Values estimated by a neural network for materials that may not exist (not simulated directly):

ML-r2SCAN run on Ga₇AlMg₇Ca (Pbcm), (101) slab finished: E_vac − E_F = 3.68 eV
ML-r2SCAN run on Ni5Pt2 (C2/c) finished: orientation-averaged linear expansion coefficient α(300 K) = 11.4 ppm/°C
ML-r²SCAN+rVV10 run on SnLa₆Ge₅ (C2/m) finished: unscreened plasma frequency = 1.45 eV
ML-HSE06 run on DyBa₂SbO₆ (P4₁) finished: high-frequency dielectric constant = 3.80
ML-DD-RSH-CAM run on SnCuEr₃S₇ (P6₃), P_Sn defect (remark: further charges may be stable; 4f levels left out) finished: (0/-1) level relative to the valence band maximum = 2.33 eV
ML-r²SCAN with HSE06 band edges run on scandium sesquiselenide (C2/m), Mg_Sc defect, in the growth that favours it most (remark: further charges may be stable) finished: formation energy with the Fermi level at midgap = 0.14 eV
ML-r2SCAN run on FrCuMoS4 (I-4) finished: bulk modulus B_0 = 16.7 GPa
ML-r2SCAN run on Cu₂Ca₄SrN₄ (P4/ncc) (remark: without LO-TO splitting) finished: highest phonon wavenumber at q = 0 (without LO–TO splitting) = 671 cm-1
ML-r2SCAN run on S in Ni at 750 K finished: ΔG_seg at grain boundaries = -1.21 eV
ML-r2SCAN run on Ba₇GeTa₁₆O₄₈ (P31m) finished: estimated energy band gap = 3.68 eV
ML-r²SCAN+rVV10 run on AlPO₄(101̄0) covered by BaZrO₃(100) (remark: this method failed a lab check) finished: work of interfacial separation = 0.97 J m⁻²
ML-r²SCAN and r²SCAN+rVV10 run on CrFe3S4F4 (P3m1) finished: static k value = 15.1
ML-r²SCAN+rVV10 run on Zr₂N₂S(0001) covered by LaGa₂(101̄1) (remark: this method failed a lab check) finished: work of interfacial separation = 1.42 J m⁻²
ML-r²SCAN+rVV10 run on lithium magnesium orthosilicate (Pc) finished: E_f = -2.87 eV atom⁻¹
ML-r2SCAN run on Ga₅Zn₄Sr₃Si₅ (Cmmm) finished: estimated energy band gap = 0.00 eV
ML-r²SCAN+rVV10 run on amorphous Si52Hf41Zr7 oxynitride with 35% N (remark: a learned potential made the glass) finished: formation energy per atom = -2.57 eV atom⁻¹